Surrogate-model predictions

formula; space group; case; theory; result
C; Fd-3m; C interstitial paired with interstitial N; ML-estimated HSE06; energy gain upon C_i(0) + N_i(-1) → C_i–N_i(-1) 4.53 eV
hafnon, HfSiO4; -; vacant Si site beside S substituting for O; surrogate HSE06; binding energy for S_O(0) + v_Si(-4) → S_O–v_Si(-4) 1.69 eV
wurtzite AlN; -; Br-on-N substitution with the La-on-Al substitution as its nearest neighbour; surrogate HSE06; complex binding energy with E_F at the conduction band's bottom 0.51 eV
zinc-blende GaAs; F-43m; single Cu atom replacing Ga adjacent to an interstitial Co atom; ML-estimated HSE06; complex binding energy with E_F at the conduction band's bottom 0.89 eV
bixbyite Y2O3; -; nearest-neighbour pair of substitutional Nb on the Y site and one Zn atom in place of a host Y atom; estimated HSE06; binding energy for E_F pinned at the conduction band's bottom 0.48 eV
rock-salt MgO; -; Ti on the Mg site beside a Te_O substitution; estimated HSE06; binding energy for all-neutral constituents 0.68 eV
θ-Al2O3; C2/m; nearest-neighbor pair of an extra, interstitial Co atom and B replacing an Al atom; estimated HSE06; binding energy for E_F pinned at the conduction band's bottom 1.01 eV
HfZrO4; Pc; Sr_Zr-Ta_Hf complex, an ordered alloy; surrogate HSE06; binding energy at E_F = the conduction band's bottom -0.65 eV
monoclinic ZrO2; -; interstitial F next to interstitial O; ML-estimated HSE06; binding energy with pair and constituents neutral 0.46 eV
wurtzite GaN; P63mc; interstitial Be beside Ge substituting for Ga; surrogate HSE06; binding energy in the neutral charge state 0 eV
quartz (SiO2); P3221; Al_Si-Lu_Si complex; ML-estimated HSE06; binding energy with pair and constituents neutral 1 eV
diamond-cubic Ge; Fd-3m; extra Cu atom between lattice sites next to the H_i defect; surrogate HSE06; pair binding energy at total charge 0 1 eV
3C-silicon carbide; F-43m, #216; complex of bismuth substituting for carbon and interstitial vanadium; ML-predicted HSE06; binding energy (positive if they attract) (between neutral defects) 0.91 eV
bixbyite Sc2O3; -; Cl_i interstitial beside I in place of one O atom; ML-estimated HSE06; neutral-state association energy 2.01 eV
anatase TiO2; I41/amd; N on the O sublattice in the first coordination shell of the C_i defect; ML-estimated HSE06; association energy for N_O(+4) + C_i(+4) → N_O–C_i(+8) -1.27 eV
polar orthorhombic HfO2; -; one Mn atom in place of a host Hf atom directly beside substitutional W on the Hf site; ML-estimated HSE06; association energy for Mn_Hf(+2) + W_Hf(+2) → Mn_Hf–W_Hf(+4) -0.4 eV
β-Ga2O3; C2/m; interstitial Co beside a Mo_Ga substitution; ML-estimated HSE06; association energy for Mo_Ga(+1) + Co_i(+1) → Mo_Ga–Co_i(+2) -0.34 eV
3C-GaP; -; Sn on the Ga sublattice paired with an extra Co atom between lattice sites at nearest-neighbour distance; ML-HSE06; binding energy with the Fermi level at the conduction band's bottom 0.51 eV
rhombohedral LaAlO3; -; Ca_Al-H_i complex; surrogate HSE06; complex binding energy for total charge 0 0.45 eV
silicon; -; N_Si substitutional defect adjacent to interstitial Na; surrogate HSE06; binding energy of the neutral pair 1.38 eV
cubic In2O3; -; Lu atom occupying an In site paired with interstitial Cu; ML-estimated HSE06; neutral-state association energy 0.15 eV
zinc-blende SiGe; -; complex of Ag substituting for Ge and O substituting for Ge, an ordered alloy; ML-HSE06; stabilization energy of the pair in Ag_Ge(-1) + O_Ge(0) → Ag_Ge–O_Ge(-1) 1.27 eV
zinc-blende InP; F-43m; Y on In's site next to interstitial Be; ML-HSE06; binding energy (Fermi level at the conduction band's bottom) 0.19 eV
wurtzite ZnO; -; complex of a single H interstitial and the Nb-on-Zn substitution at nearest-neighbour separation; ML-predicted HSE06; equilibrium binding energy at the valence band's top -1.23 eV
In0.5Ga0.5As, with In and Ga in alternate (001) planes (the real alloy is mostly random); -; nearest-neighbor pair of C replacing an As atom and C in place of one As atom; ML-HSE06; binding energy evaluated at the conduction band's bottom -0.48 eV
2H-WSe2; P63/mmc; 1NN complex of Al substituting for W with an interstitial Na atom; ML-predicted HSE06; pair binding energy (Al_W(-1) + Na_i(+1) → Al_W–Na_i(0)) 0.54 eV
crystalline InGaZnO4, with Ga and Zn ordered in rows; -; nearest-neighbor pair of a V_O vacancy and substitutional Re on the In sublattice; ML-HSE06; binding energy for all-neutral constituents 0.28 eV
zinc-blende ZnSe; -; Si on Se's site next to Ti on Zn's site; ML-predicted HSE06; association energy for Si_Se(0) + Ti_Zn(+2) → Si_Se–Ti_Zn(+2) 0.47 eV
tetragonal SrTiO3; -; Mo on Sr's site next to Zr on Ti's site; ML-HSE06; energy gain upon Mo_Sr(+3) + Zr_Ti(0) → Mo_Sr–Zr_Ti(+3) 0.04 eV
rutile SnO2; -; chromium interstitial beside potassium substituting for tin; ML-estimated HSE06; E_B (neutral) 6.78 eV
BN; F-43m; S on N's site next to Y on B's site; estimated HSE06; binding energy of the complex formed via S_N(+1) + Y_B(+1) → S_N–Y_B(+2) -0.41 eV
ceria (CeO2); Fm-3m; Fe_Ce-La_Ce complex; estimated HSE06; binding energy (positive if they attract) (Fe_Ce(-2) + La_Ce(-1) → Fe_Ce–La_Ce(-3)) 0.07 eV